Surrogate-model predictions

With ML-r2SCAN, we obtain for migration of interstitial Pt in BN (F-43m) (zinc-blende, charge 0) a migration barrier of 1.55 eV.
With ML-HSE06, we obtain for N substituting for O as a nearest neighbour of the Ge-on-La substitution in hexagonal La2O3 (P-3m1) a defect-pair binding energy for Ge_La(-3) + N_O(-1) → Ge_La–N_O(-4) of 0 eV.
With ML-estimated HSE06, we obtain for the nearest-neighbour configuration of substitutional S on the O site and Sb substituting for Zr in monoclinic ZrO2 (remark: shallow levels aren't counted) a transition level above valence band (+1/-1) of 3.62 eV.
Calculations on P occupying one O site next to substitutional Ca on the Hf site in monoclinic HfO2 (P21/c) with ML-HSE06 yield a binding energy when E_F lies at the conduction band's bottom of -0.48 eV.
With surrogate HSE06, we obtain for a Zn_Si substitution beside Ag substituting for Si in silicon an energy released by the reaction Ag_Si(0) + Zn_Si(0) → Ag_Si–Zn_Si(0) of 1.8 eV.
With estimated r2SCAN, we obtain for In migration by the interstitial mechanism in CdTe (F-43m) (zinc-blende, charge +3) an activation energy for migration of 1.05 eV.
Calculations on In_Nb bound to a nearest-neighbour Nb vacancy in bcc Nb with surrogate r2SCAN yield a hopping barrier for long-range diffusion of 1.09 eV.
With ML-estimated HSE06, we obtain for a Bi_C substitution paired with indium in place of one carbon atom in 4H-SiC a neutral-state association energy of 1.79 eV.
With surrogate HSE06, we obtain for Mo substituting for In immediately neighbouring the As_O substitutional defect in bixbyite In2O3 (Ia-3) a binding energy (positive if they attract) (As_O(0) + Mo_In(+2) → As_O–Mo_In(+2)) of 1.77 eV.
With surrogate HSE06, we obtain for substitutional germanium on the scandium sublattice next to a W_Sc substitution in bixbyite Sc2O3 (remark: shallow levels aren't counted) a location of ε(+2/0) above the valence band edge of 3.69 eV.
With ML-estimated HSE06, we obtain for the Re_Al-Ti_Al complex in wurtzite AlN a pair binding energy at total charge -1 of 0.73 eV.
Calculations on a nearest-neighbor pair of an extra, interstitial Cu atom and a Cr interstitial in MgO (Fm-3m) with surrogate HSE06 yield a binding energy of the pair in charge state +5 of -1.58 eV.
Calculations on the Sn_Al-H_i pair in θ-Al2O3 (C2/m) with ML-HSE06 yield a binding energy (positive if they attract) (Fermi level at mid-gap) of -0.54 eV.
Calculations on the 1NN complex of Ba on the Zr sublattice with the Al-on-Zr substitution in HfZrO4 (Pc) (an ordered alloy) with ML-predicted HSE06 yield a pair binding energy at total charge -1 of 1.5 eV.
Calculations on the nearest-neighbour configuration of a single N interstitial and S substituting for O in alpha-quartz SiO2 with estimated HSE06 yield a stabilization energy of the pair in S_O(0) + N_i(0) → S_O–N_i(0) of 0.66 eV.
With ML-predicted HSE06, we obtain for interstitial Se atoms, q = -2 in AlAs (zinc-blende) a hopping barrier for long-range diffusion of 1.26 eV.